Surrogate-model predictions for materials that may not exist (not calculations)

We ran ML-r2SCAN+rVV10 on C₂H₆OS (space group P2₁/c, #14) and found that its formation energy from the elements is -0.30 eV/atom.
We ran ML-r2SCAN on Y₂Rh₉O₆ (space group P3m1, #156) and found that its formation energy from the elements is -1.26 eV/atom.
We ran ML-r2SCAN on AgRhCu (space group P4/nmm, #129) and found that its formation energy from the elements is 0.06 eV/atom.
When BeB₉O₁₃(OH)₃ (space group P1, #1) is calculated with ML-r2SCAN, the formation energy from the elements is -2.37 eV/atom.